Estimates, from a fitted model

# ML-estimated elastic stiffness c_44 [GPa]; ML-estimated highest optical phonon frequency [cm^-1]
MoSi1.8603Sn0.2067 is 181 440
Ti1.1Mn1.9 is 85 340
PtMg is 73 247
Eu0.9Ba0.1 is 14.8 104
Tc2Sm is 33.7 264
PbMg0.34Nb0.66O3 is 68 812
Y0.55Co2.45 is 55 288
Ce0.86Ti0.14 is 20.3 206
Sb6.8Te0.2Mo3 is 68 258
Zn0.74Fe0.18Mg0.08Al1.99O3.8F0.2 is 125 829
Fe0.52Ni0.48 is 115 275
CaCl0.5F1.5 is 36.9 375
KSrBr3 [Pm-3m] is 6.7 172
Nb0.39Mo0.61 is 71 276
W0.95Ta0.05 is 155 246
LiLaF4 [I41/a] is 34.0 441
CaCuC2O6 [No. 148] is 32.7 1511
P0.96As0.04 is 6.1 511
BaAl4NiO8 is 45.4 948
PbBe2O4 is 84 870
Ca0.7Ce0.3 is 14.5 164
Au0.1Ni0.9 is 113 283
ZrGe0.0282C0.9118 is 159 526
InSb3Ir2Se12 is 21.8 251